Estimated by a model fitted to DFT

## cobalt(0001) (P63/mmc)/titanium carbide (100) (Fm-3m) junction
estimated r2SCAN+rVV10 results
work of separation: 3.47 J/m²

## NbPd3(001) (I4/mmm)/ruthenium diboride (100) (Pmmn) junction
estimated r2SCAN+rVV10 results
work of separation: 4.52 J/m²

## zinc chloride (010) (Pna21)/zinc orthostannate (001) (Imma) [spinel (100)] junction
estimated r2SCAN+rVV10 results
work of separation: 1.16 J/m²

## hafnium carbide (100) (Fm-3m)/zirconium(10-11) (P63/mmc) junction
estimated r2SCAN+rVV10 results
work of separation: 3.23 J/m²

## titanium aluminide (101) (P4/mmm)/lanthanum gallate (100) (Pnma) junction
estimated r2SCAN+rVV10 results
remark: this method failed a lab check: work of separation
work of separation: 2.4 J/m²

## strontium nitride iodide (11-20) (R-3m)/NaErS2(10-11) (R-3m) junction
estimated r2SCAN+rVV10 results
work of separation: 0.92 J/m²

## SmRh(110) (Pm-3m)/diiron boride (101) (I4/mcm) junction
estimated r2SCAN+rVV10 results
work of separation: 3.37 J/m²

## strontium(001) on top of iridium oxide (110) (rutile structure)
estimated r2SCAN+rVV10 results
remark: this method has passed no lab check, and failed one on pairs that react
work of separation: 3.31 J/m²